Neither calculated nor measured, every value below is a machine-learned model's estimate of what the named method would find. Some random noise has been added.

We consider RhBi on Si(001) with one Sb atom in place of a host Si atom at the interface (remark: an idealized interface), for which the surrogate r2SCAN meta-GGA interfacial segregation energy (energy at the preferred interface site, taking the semiconductor interior as zero) is about -0.60 eV.
Q: What is the surrogate r2SCAN meta-GGA interfacial dopant segregation energy for the N-on-Si substitution at the interface of Si(110) with an overlayer of In (remark: an idealized interface)? A: -1.9 eV.
Note on the Sc_i defect placed at the HfGe-on-Si(110) interface (remark: an idealized interface): minimum segregation energy (interface minus semiconductor interior, at the most favourable site) with surrogate r2SCAN meta-GGA is -3.1 eV.
Within surrogate r2SCAN meta-GGA, the dopant segregation energy (best interface site relative to the semiconductor interior, negative if the interface is preferred) for a single Bi atom replacing Si at the plane of contact between Rh2Si and Si(110) (remark: an idealized interface) comes to -0.8 eV.
The table lists the surrogate r2SCAN meta-GGA segregation energy (energy change on moving the dopant from inside the semiconductor to its most stable interface site) for Mg occupying one Si site sitting between the a-Lu0.8Ti0.2O1.6 film and the Si(001) surface (remark: an idealized interface; a learned potential made the glass) as about -1.6 eV.
The interfacial dopant segregation energy for the Ni interstitial at the interface that Si(110) forms with CoSi (remark: an idealized interface), according to surrogate r2SCAN meta-GGA, is about -2.1 eV.
For B occupying one Si site at the Si(110) face beneath a layer of CoSi (remark: an idealized interface), surrogate r2SCAN meta-GGA gives the segregation energy (negative when the best interface site is more stable than a site inside the semiconductor) as -0.5 eV.
Next is the MgGa2/Si(111) heterointerface hosting one Ge atom in place of a host Si atom (remark: an idealized interface), where surrogate r2SCAN meta-GGA puts the interface segregation energy (lowest-energy interface site minus semiconductor bulk site) at about -0.03 eV.
Next is the Be-on-Si substitution in the interfacial region of Gd (hcp)/Si(001) (remark: an idealized interface), where surrogate r2SCAN meta-GGA puts the segregation energy (best interface site versus semiconductor bulk, negative values favour pile-up) at about -2.0 eV.
Turning to one Ti atom in an interstitial position at the junction of ErAs and Ge(110) (remark: an idealized interface), the surrogate r2SCAN meta-GGA minimum segregation energy (interface minus semiconductor interior, at the most favourable site) amounts to -2.26 eV.
We consider a substitutional Be atom sitting between the W5Si3 film and the Si(111) surface (remark: an idealized interface), for which the surrogate r2SCAN meta-GGA interfacial segregation energy is -1.7 eV.
We consider a single Hf interstitial at the interface between MoNi3 and Si(110) (remark: an idealized interface), for which the surrogate r2SCAN meta-GGA bulk-to-interface transfer energy (dopant energy at the best interface site minus that in the semiconductor) is -3.05 eV.
The surrogate r2SCAN meta-GGA functional places the dopant segregation energy for WGe2 on Si(110) with As on the Si sublattice at the interface (remark: an idealized interface) at -0.8 eV.
